Estimates, from a fitted model

ML-estimated bandgap [eV]:
Ba5Mg2TiP6, 0.99
Sr1.9Ca0.1NiWO6, 3.16
KGa0.08F0.92, 8.50
Sn0.97P0.03S2, 2.20
LiS4CuSiHg, 2.16
K4Rb3Bi9Se17, 0.90
Sn0.29Pb0.71Se, 0.08
CoSi2.94Sn0.06P3 (P21), 1.40
Hg2Mg0.08Zn0.92S3, 1.41
Sn0.2Co1.8Te3O8, 3.27
Sc0.01B0.99N, 5.93
Li2NiW1.9Mo0.1O8, 3.04
Ga6P, 0.94
Ta2CdBr6, 1.34
Y2Ti2W2S2O11, 2.09
BaIn2GeTe6 (R3), 1.02
Sb2Se0.1S2.9, 1.64
Pd0.2Ir0.8Se2, 0.60
GaN0.95As0.05, 2.78
BaSeF, 2.10
BaZn2Ru2As8 (P-3), 0.63
MgAl2Se4, 3.46
La0.9702Co0.0098GaO3 (Pnma), 4.23
H5IBr3N3O8, 2.84
GdSr0.05Ba0.95S3, 2.38
Cs3NaSi3S8, 3.88
GaAs0.9Bi0.1, 0.82
K0.7Cu0.3In5S8, 1.93
SrIn1.8Sc0.2O4, 3.84
CsGd0.9Pr0.1SiS4 (P212121), 3.77
In0.57Ga0.43As, 0.72
Cs3GeBr7, 2.29